Output of a DFT surrogate for possibly hypothetical materials (not first-principles results).

the interface of Al0.5Ga0.5As with AlSb on a (001) GaSb substrate was studied in ML-HSE06 + spin-orbit coupling (remark: this method failed a lab check), where its hole barrier from the first layer into the second equals -0.13 eV.
Co2Ag4Sn3 intermetallic (No. 12) was studied in ML-r²SCAN, where its plasma frequency equals 3.29 eV.
N_{As} in Li2GaAlSi4As8 (No. 81) was studied in ML-r²SCAN with HSE06 band edges (remark: further charges may be stable), where its transition level above valence band (0/-1) equals 1.59 eV.
amorphous Zr76Hf13Ta11 oxide was studied in ML-r²SCAN+rVV10 (remark: a learned potential made the glass), where its formation energy equals -3.60 eV/atom.
Within ML-r²SCAN, zinc palladium niobium oxide (ZnPdNb2O8) (No. 3) is found to have an electronic permittivity of 7.41.
BaTb2CaO5 (Pnma) was studied in ML-r²SCAN, where its hole mass equals 2.24 m_e.
Within ML-r²SCAN, VB on a β-Ga2O3(001) substrate is found to have an interface energy of 1.91 J/m².
Within ML-r²SCAN, Al6Ga4Cu3Sn5Pd2 (No. 123) is found to have a bulk modulus of 83 GPa.
Within ML-r²SCAN+rVV10, SiTe6As4Se3 (No. 87) is found to have a bulk modulus of 25.6 GPa.
KBa(NH2)3(011) (No. 14) was studied in ML-r²SCAN, where its surface energy equals 0.18 J/m2.
Within ML-HSE06, zirconium nitride fluoride (No. 14) is found to have an estimated band gap of 3.34 eV.
Within ML-r²SCAN and HSE06, Cr2Ga2Ag2Hg3S10 (No. 216) is found to have an electronic permittivity of 7.55.
Within ML-r²SCAN+rVV10, a-Te0.7Sn0.12Zr0.11Ge0.07O2 (remark: a learned potential made the glass) is found to have a formation energy of -1.50 eV/atom.
Within ML-r²SCAN, Ba3La2WO9 (Immm) is found to have a hole mass of 2.52 m_e.
Pt vacancy hopping in NiPt4 intermetallic (No. 87) (path: the easiest) was studied in ML-r²SCAN on a learned potential's paths, where its migration barrier equals 1.19 eV.
Within ML-r²SCAN+rVV10 with HSE06 band edges, a NiGe(101) [Pnma] contact to GeO2(10-11) [P3_121] (remark: this method failed a lab check) is found to have an electron barrier of 1.46 eV.
Within ML-r²SCAN+rVV10 with HSE06 band edges, I4/mcm CsN3(110) on Pnma GeS(100) is found to have a valence offset (film less substrate) of -0.05 eV.
Within ML-r²SCAN and r²SCAN+rVV10, Ca3CuGePbS6 (No. 35) is found to have an electronic permittivity of 7.05.
Within ML-r²SCAN, lanthanum yttrium scandium selenide (La2YScSe6) (No. 14) is found to have an electronic permittivity by r2SCAN of 7.66.
Cu3Zn(P2O7)2 (P1) was studied in ML-r²SCAN+U+rVV10, where its shear modulus equals 43.5 GPa.
Within ML-HSE06 + spin-orbit coupling, the interface of Al0.0625Ga0.9375As0.5625Sb0.4375 with In0.75Ga0.25As on a (001) In0.625Al0.375As substrate (remark: this method failed a lab check) is found to have an electron barrier from the first layer into the second of -0.55 eV.
strontium cadmium fluoride (SrCdF4) (No. 2) was studied in ML-HSE06, where its estimated band gap equals 6.32 eV.
Within ML-r²SCAN, a neutral Se vacancy in Ra3NaSr4SiSe7 (P-4) (Se-rich) is found to have a formation energy of 4.80 eV.
Within ML-HSE06, Ga_{P} in platinum diphosphide (No. 205) (remark: further charges may be stable) is found to have a transition level above valence band (+1/0) of 0.12 eV.
Within ML-r²SCAN, Mn9ZnP2 (I4/mmm) is found to have a formation energy of -0.25 eV/atom.
LuN(100) [Fm-3m] on top of TiO2(110) [P4_2/mnm] was studied in ML-r²SCAN+rVV10 with HSE06 band edges, where its valence offset (film less substrate) equals 2.86 eV.
Within ML-r²SCAN+U, In and Ga on each other's sites in In3GaO6 (Cmc21) (charge: 0) is found to have an energy to exchange two nearby atoms of 0.97 eV.
HfSn on a GaN(0001) substrate was studied in ML-r²SCAN, where its interface energy equals -0.43 J/m².
Within ML-r²SCAN, crystalline MoPd on amorphous HfO2 with 2 O/nm² between them (remark: a learned potential made the glass) is found to have a unrelaxed work of separation of 2.55 J/m².
Cs7Ca2Zr2Ru2O13 (No. 163) was studied in ML-r²SCAN, where its estimated band gap equals 0.22 eV.
GaSb/In0.25Al0.75As0.1875Sb0.8125 on In0.9375Al0.0625As(001) was studied in ML-HSE06 + spin-orbit coupling (remark: this method failed a lab check), where its electron barrier from the first layer into the second equals 0.35 eV.
Within ML-r²SCAN, the (321) surface of Nb4Pt7Ge6 (Im-3m) is found to have a surface energy of 1.27 J/m2.